A fitted model's guesses for materials that may not exist (not first-principles results):

When Al4GdNa3Ba6P10 in No. 72 is calculated with ML-r²SCAN+rVV10 shifted to the HSE06 gap, the index of refraction for c-polarized light (589 nm) is 3.2.